{"compound": "Ba4Mg3ZrO9", "space_group": "Cmcm", "method": "ML-DFT (r2SCAN)", "estimated VBM–CBM gap [eV]": 3.65}
{"compound": "W8C3O", "space_group": "R-3m", "method": "ML-r²SCAN+rVV10", "plasma frequency [eV]": 4.70}
{"compound": "CoNiPd2", "space_group": "P4/mmm", "system": "(102) surface", "method": "ML-DFT (r2SCAN)", "vacuum work function [eV]": 4.81}
{"compound": "CaMn3O8", "space_group": "Immm", "system": "(001) surface", "method": "ML-RPBE", "hydrogen adsorption energy calculated with the RPBE functional [eV]": -1.92}